Surrogate-model predictions

bixbyite Y2O3, W on Y's site next to Zn on Y's site by surrogate HSE06 (remark: shallow levels aren't counted) → ε(0/-1) above the valence band maximum 4.66 eV
diamond, complex of Cl in place of one C atom and an O_C substitution by ML-estimated HSE06 (remark: shallow levels aren't counted) → ε(+3/+2) referenced to the valence band edge 0.3 eV
θ-Al2O3, Sn on Al's site next to interstitial H by estimated HSE06 (remark: shallow levels aren't counted) → ε(+2/0) − E_V 3.28 eV
monoclinic HfO2, vacancy left by a missing Hf atom paired with a single Li atom replacing Hf at nearest-neighbour distance by surrogate HSE06 (remark: shallow levels aren't counted) → thermodynamic -5/-7 level above the valence band 2.89 eV